Machine-learning estimates, not calculations

Crystal	Symmetry	System	Theory	Result
β-Ga2O3	-	missing gallium atom paired with a chromium atom at an interstitial site	ML-estimated HSE06	charge-conserving binding energy for v_Ga(+1) + Cr_i(+2) → v_Ga–Cr_i(+3) 3.18 eV
alpha-Al2O3	R-3c	Ga_Al-Sn_Al pair	ML-predicted HSE06	charge-conserving binding energy for Ga_Al(0) + Sn_Al(+1) → Ga_Al–Sn_Al(+1) 0.03 eV
4H-SiC	-	nearest-neighbour configuration of the Ag-on-C substitution and a single H interstitial	surrogate HSE06	binding energy of the pair in charge state -2 1.7 eV
beta-Si3N4	P63/m	complex of As at a N site and O substituting for N	surrogate HSE06	energy gain upon As_N(0) + O_N(-1) → As_N–O_N(-1) 0.71 eV
c-In2O3	-	In on O's site next to a vacancy of O	ML-predicted HSE06	binding energy (Fermi level at the host's own trapped hole's level) -1.97 eV
wurtzite AlN	-	Ba_Al substitutional defect adjacent to one In atom in place of a host Al atom	ML-HSE06	binding energy (positive if they attract) (Ba_Al(+2) + In_Al(0) → Ba_Al–In_Al(+2)) -0.04 eV
Hf0.5Zr0.5O2 in hafnia's polar orthorhombic form, with Hf and Zr in alternate (001) planes	-	complex of Be occupying one Hf site and Zn on the Hf sublattice at nearest-neighbour separation	estimated HSE06	binding energy (positive if they attract) (between neutral defects) 1.67 eV
wurtzite ZnO	-	Zr in place of one Zn atom next to a Fe atom at an interstitial site	ML-estimated HSE06	pair binding energy at total charge +1 0.08 eV
α-quartz SiO2	P3221	Sn_Si-V_Si pair	surrogate HSE06	defect-pair binding energy for Sn_Si(0) + v_Si(-1) → Sn_Si–v_Si(-1) 2.68 eV
orthorhombic Si2N2O	-	substitutional Ga on the Si site paired with a single Ga atom replacing O at nearest-neighbour distance	estimated HSE06	binding energy of the complex formed via Ga_O(+2) + Ga_Si(-1) → Ga_O–Ga_Si(+1) 2.61 eV
wurtzite GaN	-	S_N-V_N complex	estimated HSE06	reaction energy gain for S_N(+1) + v_N(-1) → S_N–v_N(0) 1.03 eV
diamond cubic Si	Fd-3m	complex of interstitial O and interstitial O	ML-predicted HSE06	binding energy (positive if they attract) (between neutral defects) 0.64 eV
HfSiO4	I41/amd	Cu on the Hf site paired with La at a Si site	estimated HSE06	defect-pair binding energy for Cu_Hf(-2) + La_Si(-1) → Cu_Hf–La_Si(-3) 0.41 eV
monoclinic HfO2	-	Na on Hf's site next to Si on Hf's site	ML-estimated HSE06	equilibrium binding energy at the host's own trapped hole's level 0.85 eV
diamond-cubic Ge	Fd-3m	Ga on the Ge sublattice immediately neighbouring one Na atom in an interstitial position	surrogate HSE06	binding energy (positive if they attract) (Fermi level at mid-gap) 0.4 eV
m-ZrO2	-	In at a site normally held by Zr directly beside Ba occupying one Zr site	ML-HSE06	binding energy (positive if they attract) (Ba_Zr(+1) + In_Zr(-1) → Ba_Zr–In_Zr(0)) 0.96 eV
tetragonal SrTiO3	-	complex of Ge substituting for Sr and Y at a Ti site	ML-HSE06	charge-neutral pair binding energy 1.96 eV
hexagonal La2O3	P-3m1	extra F atom between lattice sites next to one Sn atom in place of a host La atom	ML-predicted HSE06	defect-pair binding energy for Sn_La(+1) + F_i(-1) → Sn_La–F_i(0) 0.48 eV
zinc-blende GaAs	-	first-neighbour pair formed by P at a site normally held by As and one Be atom in place of a host Ga atom	estimated HSE06	binding energy (positive if they attract) (Be_Ga(-1) + P_As(0) → Be_Ga–P_As(-1)) -0.01 eV
bulk 2H-WSe2	-	single Re atom replacing W and substitutional Re on the W site on neighbouring sites	ML-predicted HSE06	pair binding energy for a Fermi level at the conduction band's bottom 0.39 eV
cubic diamond (C)	-	Ag substituting for C in the first coordination shell of the Co interstitial	estimated HSE06	equilibrium binding energy at the valence band's top 1.25 eV
In0.5Ga0.5As, with In and Ga in alternate (001) planes (the real alloy is mostly random)	-	oxygen atom at an interstitial site beside lanthanum replacing an indium atom	estimated HSE06	binding energy (attraction positive) for La_In(0) + O_i(0) → La_In–O_i(0) 0.3 eV
SiGe, ordered as zinc blende (the real alloy is random)	-	Sn-on-Ge substitution with the C interstitial as its nearest neighbour	ML-estimated HSE06	energy released by the reaction Sn_Ge(0) + C_i(-1) → Sn_Ge–C_i(-1) 0.21 eV
litharge-type SnO	-	complex of Cd replacing a Sn atom and substitutional Na on the Sn sublattice	ML-estimated HSE06	neutral-state association energy 0.23 eV
zinc-blende GaP	-	Cd occupying one Ga site directly beside one Nb atom in place of a host Ga atom	ML-HSE06	binding energy (positive if they attract) (between neutral defects) 1.56 eV
tungstenite (WS2)	P63/mmc	nearest-neighbour pair of Nb on the W sublattice and the Ti-on-W substitution	estimated HSE06	fixed-charge binding energy for Nb_W(-1) + Ti_W(-1) → Nb_W–Ti_W(-2) -0.58 eV
rock-salt MgO	-	nearest-neighbour configuration of B at a site normally held by Mg and substitutional Cl on the O site	surrogate HSE06	neutral complex dissociation energy 2.24 eV